Properties predicted by machine learning for real and hypothetical materials

- Nb₃Se₄/Si(110) Schottky junction, with Ti segregation: ML-r²SCAN with HSE06 band edges (remark: this method failed a lab check) electron barrier height 0.32 eV
- SrAgScS₃ (P2₁/m): ML-r2SCAN meta-GGA me* 0.62 m0
- SrS₃ (Aea2), substitutional titanium impurity at the sulfur site (Ti_S): ML-DD-RSH-CAM (remark: further charges may be stable) (+/0) thermodynamic transition level above the valence band edge 1.17 eV
- Sr₂MnZrO₆ (C2/m): ML-r²SCAN+U (remark: without LO-TO splitting) maximum zone-center phonon frequency (no LO-TO splitting) 824 1/cm
- YNi₃/CdZnTe₂(001) Schottky junction: ML-r2SCAN meta-GGA interface energy -0.13 J/m2
- CrPaO₅ (C2): ML-r²SCAN+U and HSE06 ε(0) 24.3
- Ce₃ZrC₂N₈ (P2), temperature: 300: ML-r2SCAN meta-GGA isotropic average of the lattice thermal conductivity tensor at 300 K without isotopic disorder (phonon Boltzmann equation, r2SCAN meta-GGA) 3.4 W m-1 K-1
- MnPO₄ (P2₁/c): ML-r²SCAN+U and HSE06 ε(0) 8.9